Calculated results with some random noise added

Crystal & Case & Theory & Remark & Result \\
\hline
4H-SiC & S on C's site next to interstitial F & approximate HSE06 & - & energy released by the reaction S_C(+2) + F_i(-1) → S_C–F_i(+1) 0.78 eV \\
monoclinic HfO2 & first-neighbour pair formed by the N_i defect and a single Ta atom replacing Hf & approximate HSE06 & Ta_Hf–N_i can rearrange into a lower defect; N_i can rearrange into a lower defect & binding energy (positive if they attract) (Ta_Hf(+1) + N_i(+3) → Ta_Hf–N_i(+4)) 0.21 eV \\